Estimated by a model fitted to DFT

baddeleyite-type HfO2, Te_O–Ba_Hf complex | ML-hybrid DFT (HSE06) | complex binding energy (isolated defects minus complex) for Fermi level at the host's own trapped hole's level 0.98 eV
4H-SiC, Sr_Si–C_Si complex | estimated hybrid DFT (HSE06) | complex binding energy (isolated defects minus complex) for neutral pair from neutral constituents 1.26 eV
2H-WSe2 (#194), Hf_W–Ga_Se complex | surrogate hybrid DFT (HSE06) | complex binding energy (isolated defects minus complex) for Ga_Se^{0} + Hf_W^{-1} → (Ga_Se-Hf_W)^{-1} 0.67 eV
m-ZrO2, V_Zr–Lu_Zr complex | ML-hybrid DFT (HSE06) | complex binding energy (isolated defects minus complex) for neutral pair from neutral constituents -0.04 eV